Estimated by a model fitted to DFT

ML-estimated r²SCAN+rVV10 predicts that Zn(0001) on W5Si3(101) (W5Si3 structure) (remark: this method has passed no lab check, and failed one on pairs that react) has a work of separation of 2.65 J/m².
ML-estimated r²SCAN+rVV10 gives cubic LaCd(110) grown on cubic ScNiBi(110) (remark: this method failed a lab check: work of separation) a work of separation of 1.93 J/m².
ML-estimated r²SCAN+rVV10 predicts that Pbam Y4C5(010) on Fm-3m Ag(100) has a work of separation of 1.89 J/m².
ML-estimated r²SCAN+rVV10 gives Os(0001) on IrO2(101) (rutile structure) (remark: this method has passed no lab check, and failed one on pairs that react) a work of separation of 3.39 J/m².
ML-estimated r²SCAN+rVV10 gives cubic Sr3SnO(110) grown on hexagonal Nb2AlC(0001) a work of separation of 1.44 J/m².
ML-estimated r²SCAN+rVV10 predicts that R-3m Bi(01-12) on R-3m PtCoO2(0001) has a work of separation of 3.7 J/m².
ML-estimated r²SCAN+rVV10 gives β′-NbRu(101) grown on cubic KCl(100) (remark: this method failed a lab check: work of separation) a work of separation of 0.66 J/m².
ML-estimated r²SCAN+rVV10 predicts that fcc Au(111) grown on wolframite NiWO4(120) (remark: this method failed a lab check: work of separation) has a work of separation of 0.71 J/m².
ML-estimated r²SCAN+rVV10 gives hexagonal NiSb(10-10) grown on tetragonal Mo5Si3(100) a work of separation of 2.55 J/m².
ML-estimated r²SCAN+rVV10 gives Pd(001) on a RuB2(210) substrate (remark: this method has passed no lab check, and failed one on pairs that react) a work of separation of 4.01 J/m².
ML-estimated r²SCAN+rVV10 predicts that CsCl-type ThTe(110) grown on tetragonal Cu2HgGeS4(110) (remark: this method failed a lab check: work of separation) has a work of separation of 1.94 J/m².
ML-estimated r²SCAN+rVV10 predicts that hexagonal Hf(0001) grown on cation-ordered rock-salt Li3NbO4(110) (remark: this method failed a lab check: work of separation) has a work of separation of 1.56 J/m².
ML-estimated r²SCAN+rVV10 predicts that P63/mmc Ru(10-10) on P63/mmc Ta4AlC3(0001) has a work of separation of 6.08 J/m².
ML-estimated r²SCAN+rVV10 predicts that tetragonal Si3Ge(110) [diamond structure (100)] grown on orthorhombic Bi2TeO6(010) has a work of separation of 3.53 J/m².
ML-estimated r²SCAN+rVV10 gives TiSi2(111) (Fddd) grown on orthorhombic LaRh(001) a work of separation of 3.01 J/m².
ML-estimated r²SCAN+rVV10 predicts that tetragonal CoGa3(001) grown on cubic SnF3(100) (remark: this method failed a lab check: work of separation) has a work of separation of 0.97 J/m².